Note: every value here is a machine-learned estimate of the named method's result; none was calculated or measured. Some random noise has been added.

For the defect in silicon made by adding one Cu atom in an interstitial position to the vacancy-dopant cluster Be3V, surrogate HSE06 gives the interstitial detachment energy (cost of moving the added interstitial far from the cluster, all species neutral) as 1.9 eV.
Question: For the first-neighbour pair formed by a substitutional Sb atom and Pd on a host lattice site in Si (Fd-3m), what is the binding energy (neutral pair relative to its separate neutral parts, positive if bound) in surrogate HSE06? Answer: 1.23 eV.
For a single Ag interstitial attached to the MgV cluster in germanium, surrogate HSE06 gives the interstitial detachment energy (cost of moving the added interstitial far from the cluster, all species neutral) as about 2.7 eV.
With exchange and correlation described by surrogate HSE06, the overall binding energy for a vacancy whose nearest neighbours include one Be and three Zn in silicon (remark: all defects neutral) is 6.71 eV.
For germanium containing an interstitial Na atom attached to a single P3V defect (remark: all defects neutral), surrogate HSE06 gives the interstitial-to-cluster binding energy as about 2.5 eV.
If surrogate HSE06 is used for Ge (Fd-3m) containing a substitutional Co atom and Ba substituting for Ge as nearest neighbours, the resulting binding energy (drop in energy from two distant neutral defects to one neutral pair) is 1.7 eV.
We consider the Te2InV cluster in germanium, for which the surrogate HSE06 cluster binding energy (isolated neutral vacancy and dopants minus the neutral cluster) is 5.67 eV.
